Machine-learning estimates, not calculations

When the Cu(111)–MnP-type PtSi(210) interface is calculated with ML-predicted r2SCAN+rVV10 (remark: this method has passed no lab check, and failed one on pairs that react), the work of separation is 2.7 J/m².

When a film of I4/mmm Sr2TiO4(001) on P-3m1 AgScSe2(10-14) is calculated with ML-predicted r2SCAN+rVV10, the work of separation is 0.9 J/m².

When a film of P-3m1 PtS2(0001) on P2_1/c SrBiO3(011) is calculated with ML-predicted r2SCAN+rVV10, the work of separation is 0.4 J/m².

When a film of I4/mmm SrGa4(112) on F-43m InAs(110) is calculated with ML-predicted r2SCAN+rVV10 (remark: this method failed a lab check: work of separation), the work of separation is 1.1 J/m².

We ran ML-predicted r2SCAN+rVV10 on a film of P-3m1 PtTe2(0001) on Fm-3m Na2Se(111) (remark: this method failed a lab check: work of separation) and found that its work of separation is 0.3 J/m².

When a film of I4/mmm Mn2Au(103) on P2_1/m TaSe3(10-1) is calculated with ML-predicted r2SCAN+rVV10, the work of separation is 1.1 J/m².

We ran ML-predicted r2SCAN+rVV10 on a film of Pm-3m MgAg(100) on P-3m1 ZrSe2(0001) (remark: this method failed a lab check: work of separation) and found that its work of separation is 1.2 J/m².

When a film of R-3m RbTmO2(10-14) on P2_1/c Ba2TiO4(10-1) is calculated with ML-predicted r2SCAN+rVV10, the work of separation is 0.9 J/m².

When a film of Cmcm ScSi(010) on C2/m ZnV2O6(001) is calculated with ML-predicted r2SCAN+rVV10 (remark: this method failed a lab check: work of separation), the work of separation is 1.8 J/m².

When a film of Amm2 BaTiO3(010) on Fd-3m ZnGa2O4(110) is calculated with ML-predicted r2SCAN+rVV10, the work of separation is 2.5 J/m².

We ran ML-predicted r2SCAN+rVV10 on C2/m CuAl(001) on I-42d AgAlS2(101) (remark: this method failed a lab check: work of separation) and found that its work of separation is 1.4 J/m².

When a film of I4_1/amd Sn(110) on P2_12_12 As2SO6(001) is calculated with ML-predicted r2SCAN+rVV10 (remark: this method failed a lab check: work of separation), the work of separation is 0.3 J/m².

We ran ML-predicted r2SCAN+rVV10 on a film of Fm-3m InTe(111) on P-31c Ti6O(0001) and found that its work of separation is 2.5 J/m².

We ran ML-predicted r2SCAN+rVV10 on a film of I4/mmm Gd2BiO2(001) on P-62m CaP(10-10) (remark: this method failed a lab check: work of separation) and found that its work of separation is 1.7 J/m².

When a film of Pm-3m TmIn3(100) on P6_3/mcm Nb5N6(10-10) is calculated with ML-predicted r2SCAN+rVV10, the work of separation is 3 J/m².

When a film of Fd-3m LiZn(100) on P4_2/mnm V8N(100) is calculated with ML-predicted r2SCAN+rVV10, the work of separation is 2.7 J/m².

We ran ML-predicted r2SCAN+rVV10 on the Ni(111)–Ti-terminated 211 MAX-type Ti2GaC(0001) interface (remark: this method has passed no lab check, and failed one on pairs that react) and found that its work of separation is 5.4 J/m².

When a film of P6_3/mmc C(0001) on F-43m ZnTe(110) is calculated with ML-predicted r2SCAN+rVV10 (remark: this method failed a lab check: work of separation), the work of separation is 0.2 J/m².

We ran ML-predicted r2SCAN+rVV10 on a film of P6_3/mmc Zr(10-11) on P4/nmm LaSF(001) (remark: this method failed a lab check: work of separation) and found that its work of separation is 2.1 J/m².

When Fm-3m ThN(100) on Pm-3m BaSnO3(100) is calculated with ML-predicted r2SCAN+rVV10 (remark: this method failed a lab check: work of separation), the work of separation is 3 J/m².

When a film of Pnma IrGe(001) on Fdd2 PtF4(010) is calculated with ML-predicted r2SCAN+rVV10 (remark: this method failed a lab check: work of separation), the work of separation is 2.1 J/m².

When a film of I4_1/amd TiO2(112) on I4_1/a BaWO4(001) is calculated with ML-predicted r2SCAN+rVV10, the work of separation is 1.1 J/m².

When a film of P6_3/mmc V2GaC(10-10) on R3m GeTe(11-20) is calculated with ML-predicted r2SCAN+rVV10 (remark: this method failed a lab check: work of separation), the work of separation is 1.3 J/m².

When a film of Fm-3m Ir(110) on Fd-3m Ge(100) is calculated with ML-predicted r2SCAN+rVV10 (remark: this method failed a lab check: work of separation), the work of separation is 4.2 J/m².